crystal, symmetry, method, result
film of InF3(01-12) on ZnAl2Te4(100), -, ML-r²SCAN+rVV10 with HSE06 band edges, valence offset (film less substrate) -5.19 eV
S16Sc16Se7Te, P1, ML-DFT (r2SCAN), static permittivity 19.8